Rough figures, taken from calculations and perturbed at random

## rutile titanium dioxide, Co(i) migration, q = +3
approximate r2SCAN meta-GGA results
remark: 1 of the search's elastic bands or relaxations gave no result, which could hide a lower path; The test that the top is a first-order saddle didn't settle; At the highest saddle the closed shell isn't the lowest electronic state; If the spin changes on the way, to 2 unpaired electrons, the barrier in r2SCAN could be as low as 1.09 eV; If the spin changes on the way, to 2 unpaired electrons, the barrier in HSE06 could be as low as 0.88 eV; If the spin changes on the way, to 4 unpaired electrons, the barrier in r2SCAN in the smaller cell could be as low as 1.37 eV
migration barrier height along [0 0 1]: 2.26 eV